Estimated by a model fitted to DFT

When a hexagonal Be(0001)/rhombohedral NiS(11-20) junction is calculated with ML-r²SCAN+rVV10, the work of separation is 1.92 J/m².
We ran ML-r²SCAN+rVV10 on an α-Al(111)/palmierite-type Ba3P2O8(0001) junction (remark: this method failed a lab check: work of separation) and found that its work of separation is 0.32 J/m².
We ran ML-r²SCAN+rVV10 on a cubic Laves phase YNi2(100)/tetragonal NbAs(001) junction and found that its work of separation is 4.1 J/m².
We ran ML-r²SCAN+rVV10 on a β-Co(110)/B2 HoHg(110) junction and found that its work of separation is 3.05 J/m².
When a cubic TiW(110) [bcc (110)]/cubic CdTe(110) junction is calculated with ML-r²SCAN+rVV10 (remark: this method failed a lab check: work of separation), the work of separation is 2.01 J/m².
When an orthorhombic Ti3B4(001)/orthorhombic Si2N2O(110) junction is calculated with ML-r²SCAN+rVV10 (remark: this method failed a lab check: work of separation), the work of separation is 2.57 J/m².
We ran ML-r²SCAN+rVV10 on a trigonal GeO2(10-10)/cubic GaP(110) junction and found that its work of separation is 1.36 J/m².
We ran ML-r²SCAN+rVV10 on an orthorhombic V6Si5(011)/face-centered cubic Pd(110) junction and found that its work of separation is 4.54 J/m².
When a C49 ZrSi2(010)/cubic Yb(100) junction is calculated with ML-r²SCAN+rVV10, the work of separation is 2.85 J/m².
When a β-TeO3(0001)/trigonal SrGeTeO6(0001) junction is calculated with ML-r²SCAN+rVV10, the work of separation is 1.65 J/m².
When the interface between Y(0001) and La-terminated La2SiO5(010) is calculated with ML-r²SCAN+rVV10 (remark: this method failed a lab check: a work of adhesion's change between two substrates), the work of separation is 1.44 J/m².
When a L12 VRh3(100)/orthorhombic perovskite SrRuO3(010) junction is calculated with ML-r²SCAN+rVV10, the work of separation is 4.69 J/m².